Estimated by a model fitted to DFT

| Crystal | Symmetry | Case | Functional | Result |
|---|---|---|---|---|
| BAs | - | interstitial Nb atoms [+4], zinc-blende | estimated r2SCAN | migration enthalpy 2.67 eV |
| 3C-SiC | - | As_Si with a neighbouring V_Si in the +3 charge state | ML-estimated r2SCAN | kinetic barrier to long-range diffusion 6.82 eV |
| AlAs | F-43m | diffusing Zr interstitials, q = +2, zinc-blende | ML-predicted r2SCAN | long-range migration barrier 1.87 eV |
| In2O3 | Ia-3 | C_In–V_In pair [-2], bixbyite | ML-predicted HSE06 | migration enthalpy 2.73 eV |
| ZrN | Fm-3m | substitutional H on the N sublattice diffusing with a N vacancy, rock-salt | surrogate r2SCAN | kinetic barrier to long-range diffusion 2.49 eV |
| TiSi2 | - | Au substituting Si and migrating via a Si vacancy, C54 | ML-r2SCAN | energy barrier for diffusion (excluding formation) 1.21 eV |
| Si | - | Sr(i)^+2, diamond-cubic | surrogate r2SCAN | kinetic barrier to long-range diffusion 1.54 eV |
| AlN | P63mc | Cl migration by the vacancy mechanism, wurtzite, on N's site, paired with a vacancy of N, charge +3 | ML-predicted HSE06 | energy barrier for diffusion (excluding formation) 4.51 eV |